Output of a DFT surrogate for known or invented materials (not calculations).

ML-HSE06 + spin-orbit coupling gives In0.5Al0.1875Ga0.3125As/MgSe on Zn0.625Cd0.375Se(001) (remark: this method failed a lab check) an electron barrier from the first layer into the second of 0.73 eV.
ML-HSE06 + spin-orbit coupling gives Al0.6875Ga0.3125N/In0.125Ga0.875N on GaN(10−10) (remark: this method failed a lab check) an electron barrier from the first layer into the second of -1.01 eV.
ML-HSE06 + spin-orbit coupling predicts that the InAs/CdTe₀.₃₁₂₅S₀.₆₈₇₅ interface, pseudomorphic on InP(001) (remark: this method failed a lab check) has an electron barrier from the first layer into the second of 0.33 eV.
ML-HSE06 + spin-orbit coupling predicts that the Al₀.₆₂₅In₀.₃₇₅Sb/Mg₀.₂₅Cd₀.₇₅Te interface, pseudomorphic on CdTe(001) (remark: this method failed a lab check) has an electron barrier from the first layer into the second of -0.09 eV.
ML-HSE06 + spin-orbit coupling predicts that the MgSe₀.₆₂₅S₀.₃₇₅/Al₀.₆₈₇₅In₀.₃₁₂₅As interface, pseudomorphic on InAs(001) (remark: this method failed a lab check) has an electron barrier from the first layer into the second of -0.34 eV.
ML-HSE06 + spin-orbit coupling gives the Hg₀.₁₂₅Zn₀.₈₇₅S₀.₅Te₀.₅/Mg₀.₉₃₇₅Hg₀.₀₆₂₅S interface, pseudomorphic on ZnSe(001) (remark: this method failed a lab check) an electron barrier from the first layer into the second of 0.10 eV.
ML-HSE06 + spin-orbit coupling predicts that GaAs/In0.5625Ga0.4375As0.3125P0.6875 on GaAs(110) (remark: this method failed a lab check) has an electron barrier from the first layer into the second of -0.01 eV.
ML-HSE06 + spin-orbit coupling gives the CdSe/AlAs interface, pseudomorphic on In₀.₆₂₅Al₀.₃₇₅As(001) (remark: this method failed a lab check) an electron barrier from the first layer into the second of 0.80 eV.
ML-HSE06 + spin-orbit coupling predicts that the In₀.₉₃₇₅Ga₀.₀₆₂₅As₀.₉₃₇₅Sb₀.₀₆₂₅/InP₀.₉₃₇₅As₀.₀₆₂₅ interface, pseudomorphic on GaSb(110) (remark: this method failed a lab check) has an electron barrier from the first layer into the second of 0.25 eV.
ML-HSE06 + spin-orbit coupling gives the Al₀.₆₈₇₅In₀.₃₁₂₅As/Cd₀.₄₃₇₅Zn₀.₅₆₂₅Te interface, pseudomorphic on MgSe(001) (remark: this method failed a lab check) an electron barrier from the first layer into the second of 0.28 eV.
ML-HSE06 + spin-orbit coupling gives In0.25Al0.75As0.5P0.5/Si0.125Ge0.875 on InP(001) (remark: this method failed a lab check) an electron barrier from the first layer into the second of -0.31 eV.
ML-HSE06 + spin-orbit coupling predicts that the Al₀.₇₅Ga₀.₂₅As₀.₂₅Sb₀.₇₅/Ga₀.₈₇₅Al₀.₁₂₅Sb interface, pseudomorphic on Zn₀.₆₂₅Cd₀.₃₇₅Se(001) (remark: this method failed a lab check) has an electron barrier from the first layer into the second of 0.01 eV.